formula, functional, remark, ideal work of separation (W_sep) [J/m²]
orthorhombic PbBr2(101) covered by cubic C(100), ML-r²SCAN+rVV10, this method failed a lab check, 0.64
rock-salt NiO(100) covered by cubic BaZrO3(110), ML-r²SCAN+rVV10, this method failed a lab check, 1.10